Calculated results with some random noise added

Task: estimate the approximate HSE06 result for F on the O sublattice immediately neighbouring a single Lu atom replacing Hf in monoclinic HfO2.
Answer: complex binding energy for total charge 0 0.36 eV